- M-fergusonite SmNbO$_4$: ML-HSE06 (remark: 4f levels left out) predicted E$_g$ 5.3 eV
- Rh$_2$SnS$_3$ (space group P$\bar{3}$m1): ML-HSE06 predicted E$_g$ 0.0 eV
- LiTa(BO3)2 (space group R-3): ML-HSE06 predicted E$_g$ 5.6 eV
- Mg$_2$SeS (space group R3m): ML-GW (G0W0@HSE06) predicted E$_g$ 4.9 eV
- K$_2$Li$_2$NpO$_4$ (space group Immm): ML-HSE06 predicted E$_g$ 3.3 eV
- Mg7Hg8BeTe8Se8 (space group P1): ML-HSEsol predicted E$_g$ 1.3 eV
- SnSb (space group P2$_1$/c): ML-HSE06 predicted E$_g$ 0.1 eV
- Y$_4$ErLuCu$_2$O$_{12}$ (space group P$\bar{1}$): ML-HSE06 (remark: 4f levels left out) predicted E$_g$ 2.1 eV
- LaPr17Dy6O36 (space group P1): ML-HSE06 (remark: 4f levels left out) predicted E$_g$ 5.4 eV
- MnSc$_2$S$_4$ (space group P$\bar{4}$2m): ML-HSE06 predicted E$_g$ 2.3 eV
- SrCaPbBr6 (space group P42nm): ML-HSE06 predicted E$_g$ 4.8 eV
- BaZrF$_6$ (space group R$\bar{3}$m): ML-HSE06 predicted E$_g$ 8.7 eV